Surrogate-model predictions

Calculations on the Na(111) (Im-3m)/Mo2C(101) (Pbcn) interface with ML-r2SCAN+rVV10 yield a W_sep of 1.5 J m⁻².
With ML-r2SCAN+rVV10, we obtain for P42/mnm IrO2(110) on Fm-3m NdSe(100) a W_sep of 3.1 J m⁻².
Calculations on the TiAl3(112) (I4/mmm)/La4Ti3O12(0001) (R-3) interface with ML-r2SCAN+rVV10 (remark: this method failed a lab check: work of separation) yield a W_sep of 1.2 J m⁻².
Calculations on the Ag(111) (Fm-3m)/TiAl(001) (P4/mmm) interface with ML-r2SCAN+rVV10 yield a W_sep of 3 J m⁻².
Calculations on the Ti9Se2(010) (Pbam)/V3Ge(100) (Pm-3n) interface with ML-r2SCAN+rVV10 yield a W_sep of 3 J m⁻².
Calculations on Fm-3m ZrB12(100) on P63/mmc Ta2GaC(0001) with ML-r2SCAN+rVV10 yield a W_sep of 4.9 J m⁻².
Calculations on the Hf(0001) (P63/mmc)/TaB2(0001) (P6/mmm) interface with ML-r2SCAN+rVV10 yield a W_sep of 7.7 J m⁻².
With ML-r2SCAN+rVV10, we obtain for the Ti2InN(0001) (P63/mmc)/HfMo2(110) (Fd-3m) interface a W_sep of 4.4 J m⁻².